compound & functional & remark & electron injection barrier [eV] \\
\hline
a-Mg$_{0.9}$Hf$_{0.1}$O$_{0.67}$N$_{0.29}$/gallium nitride heterojunction & ML-r2SCAN with hybrid band edges & a learned potential made the glass; this method failed a lab check & 0.28 \\
a-Ca$_{0.5}$Zn$_{0.5}$O$_{0.73}$N$_{0.18}$/gallium nitride heterojunction & ML-r2SCAN with hybrid band edges & a learned potential made the glass; this method failed a lab check & -0.02 \\
amorphous Y0.9Zr0.1O1.55 on monolayer WS2 & ML-r2SCAN with hybrid band edges & a learned potential made the glass; this method failed a lab check & 3.08 \\
a-Ga$_{0.6}$Mg$_{0.4}$O$_{0.79}$N$_{0.34}$/4H-SiC heterojunction & ML-r2SCAN with hybrid band edges & a learned potential made the glass; this method failed a lab check & -1.02 \\